Machine-learning estimates, not calculations

| Crystal | Functional | Remark | Work of separation [J/m²] |
|---|---|---|---|
| V(100)/In4Sn3O12(001) interface | ML-estimated r2SCAN+rVV10 | this method failed a lab check: work of separation | 3.9 |
| BaAg2(112)/TaB2(10-11) interface | ML-estimated r2SCAN+rVV10 | - | 1.74 |
| TaRu(101)/Co2MnGa(100) interface | ML-estimated r2SCAN+rVV10 | - | 4.89 |
| Mn2Au(001)/CrSBr(001) interface | ML-estimated r2SCAN+rVV10 | this method failed a lab check: work of separation | 0.57 |
| Cr5B3(001)/SnO(001) interface | ML-estimated r2SCAN+rVV10 | this method failed a lab check: work of separation | 1.9 |
| MoSi2(001)/Ge(100) interface | ML-estimated r2SCAN+rVV10 | this method failed a lab check: work of separation | 1.88 |
| Ir(001) bonded to ZnWO4(010) | ML-estimated r2SCAN+rVV10 | this method failed a lab check: a work of adhesion's change between two substrates | 1.13 |
| δ-NbN(100)/FeAl3Si2(100) interface | ML-estimated r2SCAN+rVV10 | - | 1.82 |
| Fe(100)/MoSi2(101) interface | ML-estimated r2SCAN+rVV10 | - | 4.08 |
| ThIr5(10-10)/Y2Si2O7(010) interface | ML-estimated r2SCAN+rVV10 | this method failed a lab check: work of separation | 1.73 |
| MoSi2(001)/Ta2C(01-11) interface | ML-estimated r2SCAN+rVV10 | - | 3.65 |
| Hf2Si(001)/ZrW2(111) interface | ML-estimated r2SCAN+rVV10 | - | 4.72 |
| Fe2B(001)/HfSi(110) interface | ML-estimated r2SCAN+rVV10 | - | 3.6 |
| Im-3m W(111) on Fm-3m Ir(110) | ML-estimated r2SCAN+rVV10 | - | 6.93 |
| KMgH3(110)/Sb2Se3(100) interface | ML-estimated r2SCAN+rVV10 | - | 0.39 |
| Fm-3m Cu(100) on P-3m1 Ag2BaS2(10-11) | ML-estimated r2SCAN+rVV10 | this method failed a lab check: work of separation | 1.21 |